Surrogate-model predictions

Calculations on a complex of Sr incorporated on the Hf sublattice and an interstitial K atom in hafnia (HfO2) (Pca2_1) with ML-HSE06 yield a pairing energy for Sr_Hf^2- + K_i^1- -> (Sr_Hf–K_i)^3- (energy cost of separating the pair) of 0.3 eV.
With estimated HSE06, we obtain for a complex of a substitutional Te atom and an interstitial Be atom in diamond cubic silicon a pairing energy for Te_Si^0 + Be_i^0 -> (Te_Si–Be_i)^0 (energy cost of separating the pair) of 0.77 eV.
Calculations on a complex of Ge incorporated on the Si sublattice and an interstitial Li atom in beta-silicon carbide with ML-predicted HSE06 yield a pairing energy for neutral defects (energy cost of separating the pair) of 0.07 eV.
Calculations on a complex of Hf incorporated on the Al sublattice and an interstitial vanadium atom in alpha-aluminum oxide (R-3c) with ML-predicted HSE06 yield a pairing energy for neutral defects (energy cost of separating the pair) of 1.81 eV.